crystal & functional & remark & threshold voltage shift [V] \\
\hline
stack with a mixed oxide of lead (50%) and tungsten (50%) between amorphous SiO$_{2}$ and amorphous HfO$_{2}$ & ML-r2SCAN meta-GGA & a learned potential made the glass; this method failed a lab check; the HfO2 is largely crystalline & -0.580 \\